Surrogate-model predictions

YMg(100)/Bi₂GeTe₄(0001) interface; estimated r²SCAN+rVV10 (remark: this method failed a lab check: work of separation); work of separation (WoS): 2.41 J/m2
Zr₅Al₃C(101̄0)/tungsten disilicide (101) interface; estimated r²SCAN+rVV10; work of separation (WoS): 3.3 J/m2
Ta₃Al₂C(100)/PdGa(100) interface; estimated r²SCAN+rVV10; work of separation (WoS): 3.49 J/m2
titanium(0001)/rhodium monotelluride (101̄0) interface; estimated r²SCAN+rVV10; work of separation (WoS): 3.45 J/m2
zirconium(0001)/LaPd₃(100) interface; estimated r²SCAN+rVV10; work of separation (WoS): 4.24 J/m2
strontium(111) deposited on Mo-ended trimolybdenum silicide (001); estimated r²SCAN+rVV10 (remark: this method has passed no lab check, and failed one on pairs that react); interfacial cleavage energy: 1.93 J/m2
V₂B₃(010)/thulium(0001) interface; estimated r²SCAN+rVV10; work of separation (WoS): 3.64 J/m2
ScPtSb(110)/lanthanum copper oxyselenide (100) interface; estimated r²SCAN+rVV10; work of separation (WoS): 1.15 J/m2
ruthenium(0001)/RbLaO₂(0001) interface; estimated r²SCAN+rVV10 (remark: this method failed a lab check: work of separation); work of separation (WoS): 0.5 J/m2
Pmc21 InGaN2(010) [wurtzite (10-10)] on P63mc ZnO(0001)A; estimated r²SCAN+rVV10; work of separation (WoS): 2.44 J/m2
NbRu(111)/LaPd₃(111) interface; estimated r²SCAN+rVV10; work of separation (WoS): 3.32 J/m2
sodium yttrium sulfide (0001)/RbLuS₂(0001) interface; estimated r²SCAN+rVV10; work of separation (WoS): 1.16 J/m2
trinickel silicide (100)/Co₂FeAl(100) interface; estimated r²SCAN+rVV10; work of separation (WoS): 4.4 J/m2
lanthanum hexaboride (111)/molybdenum monocarbide (101̄1) interface; estimated r²SCAN+rVV10; work of separation (WoS): 2.72 J/m2
lanthanum tantalate (001)/manganese titanate (011̄2) interface; estimated r²SCAN+rVV10; work of separation (WoS): 1.41 J/m2
magnesium metavanadate (101̄)/potassium telluride (110) interface; estimated r²SCAN+rVV10; work of separation (WoS): 0.46 J/m2
LaCu₂(0001)/trinickel phosphide (110) interface; estimated r²SCAN+rVV10; work of separation (WoS): 2.65 J/m2
beryllium(0001) deposited on tantalum monoboride (111); estimated r²SCAN+rVV10 (remark: this method has passed no lab check, and failed one on pairs that react); interfacial cleavage energy: 3.66 J/m2
Pm-3m PaIr3(100) on F-43m AlSb(100); estimated r²SCAN+rVV10 (remark: this method failed a lab check: work of separation); work of separation (WoS): 3.65 J/m2
bismuth ruthenate (111)/barium hexafluorosilicate (112̄0) interface; estimated r²SCAN+rVV10 (remark: this method failed a lab check: work of separation); work of separation (WoS): 0.52 J/m2
sodium(110) deposited on rutile-structured titanium dioxide (100); estimated r²SCAN+rVV10 (remark: this method failed a lab check: a work of adhesion's change between two substrates); interfacial cleavage energy: 1.15 J/m2
Ba₃SnO(111)/SrMg₂N₂(0001) interface; estimated r²SCAN+rVV10 (remark: this method failed a lab check: work of separation); work of separation (WoS): 0.91 J/m2
Cmcm Nb2B3(010) on Fm-3m CoSi2(110); estimated r²SCAN+rVV10; work of separation (WoS): 4.28 J/m2
Bi₄Se₃(0001)/Ba₄As₂O(001) interface; estimated r²SCAN+rVV10 (remark: this method failed a lab check: work of separation); work of separation (WoS): 0.57 J/m2